Estimated by a model fitted to DFT

compound & space group & case & functional & remark & result \\
\hline
monoclinic hafnium oxide & - & Co_{i}–N_{i} pair & estimated HSE & shallow levels aren't counted & transition level above valence band (+2/+1) 2.11 eV \\
3C-silicon carbide & F-43m & Si-site P adjacent to an interstitial vanadium atom & estimated HSE & - & binding energy (positive if they attract) (P_Si(+1) + vanadium_i(0) + e⁻ → P_Si–vanadium_i(0)) 0.66 eV \\
corundum alumina & - & interstitial As diffusion, q=+3 & surrogate r²SCAN & - & migration barrier 3.05 eV \\